Machine-learning estimates, not calculations

Task: estimate the estimated r²SCAN+rVV10 result for the tetragonal YSi₂(101)/tetragonal Co₂B(101) interface.
Answer: work of separation 4.27 J/m²